Estimates, from a fitted model

For each compound: ML-estimated volume per atom [Å^3]; ML-estimated Debye temperature θ_D [K]
Tm2S0.4Te0.6O2, 17.56 290
KTeH2NO3, 13.79 260
RbCrCuF6 (P21/c), 14.17 300
MgSb6S2O16, 14.75 280
Yb9Cd4Bi9, 30.2 150
BHC3O2F, 11.25 310
In0.99Al0.01H5C5Br3N (Pbca), 16.44 160
Eu5HCl3, 28.5 180
H3AgC5O6, 10.58 280
HfTe12, 33.5 150
Cd3H2CTeO8, 12.20 270
KTi4, 24.5 260
ordered Ga0.5Al0.5, 17.89 320
Y5Mn3Sb3H2O7, 16.10 310
Lu7Se, 27.7 190
LiCoS2O8 (C2/m), 11.30 470
Na4LaAl2Pt2Au6, 19.59 180
Si3PtC2, 12.26 550
PrV2Os3, 16.43 270
In2Ti2S2O5, 14.70 390
RbScMo2O8, 17.82 270
BaNiGaF7, 12.96 350
Sn0.02Si0.98O2, 13.02 570
Ta10Pb3, 18.74 190
Rb3Ge4B, 30.7 180
V4NiO11, 12.14 480
Sc3Mn3Si5Rh7, 14.69 410
La0.1Gd0.9S3P, 22.2 260
InH6I3O3, 18.44 160
Y4I5, 34.3 170
Sr3V2Zn3WO14, 13.80 370
NiAs3, 17.59 330